Neural-network predictions for possibly hypothetical materials (not first-principles results)

Q: What does ML-PBEsol give for Sr3Mg24Sc2Sb2Rh2 (space group Imm2)?
A: The electron-phonon resistivity at 300 K is 47 μΩ cm.

Q: What does ML-r2SCAN give for Ba2CdGe2OS6 (space group P-421m)?
A: The ε∞ (r2SCAN) is 4.42.

Task: estimate the ML-r²SCAN+U+rVV10 result for the (011) face of C7H11NO5 (space group P-1).
Answer: ionization energy 6.18 eV

Task: estimate the ML model of a learned potential result for amorphous Al46Ta29Si25 oxynitride with 11% N.
Answer: mass density (ρ) 4.37 g cm⁻³

Task: estimate the ML-r2SCAN result for amorphous SiO2/HfO2 with an oxide layer of 75% Gd and 25% Ce (remark: a learned potential made the glass; this method failed a lab check; the HfO2 is largely crystalline).
Answer: threshold voltage shift -0.478 V

Task: estimate the ML-r²SCAN+rVV10 result for a cubic Cs2PbCl6(110)/rhombohedral Sb2TeSe2(0001) stack (remark: this method failed a lab check).
Answer: separation work 0.25 J/m2

Task: estimate the ML-DD-RSH-CAM result for a substitutional Ti impurity at the Mn site in Sr2MnSnSe5 (space group C2) (remark: further charges may be stable).
Answer: (-/0) charge transition level above the VBM 2.03 eV

Q: What does ML-r2SCAN give for a neutral Mn vacancy in Mn11Ca21 (space group P4/mmm) (Mn-rich)?
A: The E_form is 0.42 eV.